Output of a DFT surrogate (not first-principles results):

HfNb2VLi3N (P4/mmm) / ML-r2SCAN / formation enthalpy -0.33 eV atom⁻¹
Tb4SbAl12 (Im-3m) / ML-r2SCAN / formation enthalpy -0.43 eV atom⁻¹
ZrNb2Ga2 (P4/mbm) / ML-r2SCAN / formation enthalpy -0.47 eV atom⁻¹
Ca2IrWSi2 (P-4m2) / ML-r2SCAN / formation enthalpy -0.53 eV atom⁻¹